Properties predicted by machine learning (not simulated directly):

| Formula | Space group | Theory | Remark | Result |
|---|---|---|---|---|
| Pd3Sn on SiGe(001) | - | ML-r2SCAN | - | interface energy 0.10 J/m² |
| Zr$_{5}$As$_{2}$Se$_{4}$ homobilayer | - | ML-r2SCAN+rVV10 | this method failed a lab check | work of separation 0.382 J/m² |
| Cs$_{4}$CoTiO$_{6}$ | Amm2, orthorhombic | ML-r2SCAN+U | - | shear modulus 13.4 GPa |
| MgGaO(PO4) | P21/c | ML-r2SCAN | - | static permittivity 6.27 |